Estimated by a model fitted to DFT

Fm-3m PaAs(100) on I41/a BaWO4(001) by ML-r2SCAN+rVV10 (remark: this method failed a lab check: work of separation) → separation work 1.5 J/m2
film of P6_3/mmc Ta2AlC (0001) on I4/mmm SrGa4 (101) by ML-r2SCAN+rVV10 → separation work 3.56 J/m2
film of Fm-3m Cs2TeBr6 (100) on Pnma CaTiO3 (010) by ML-r2SCAN+rVV10 → separation work 0.24 J/m2
film of Pm-3m FeRh (100) on Imm2 SrSi6N8 (100) by ML-r2SCAN+rVV10 (remark: this method failed a lab check: work of separation) → separation work 2.92 J/m2
film of Fm-3m Al (100) on R-3m NaYS2 (0001) by ML-r2SCAN+rVV10 (remark: this method failed a lab check: work of separation) → separation work 0.28 J/m2
film of Fm-3m Ni (111) on Im-3m Na (100) by ML-r2SCAN+rVV10 → separation work 1.39 J/m2
R-3 NaBiO3(0001) on Pnma NdBO3(011) by ML-r2SCAN+rVV10 → separation work 1.28 J/m2
film of I4/mcm Cr5B3 (001) on I4/mmm Sr2TiO4 (001) by ML-r2SCAN+rVV10 (remark: this method failed a lab check: work of separation) → separation work 1.7 J/m2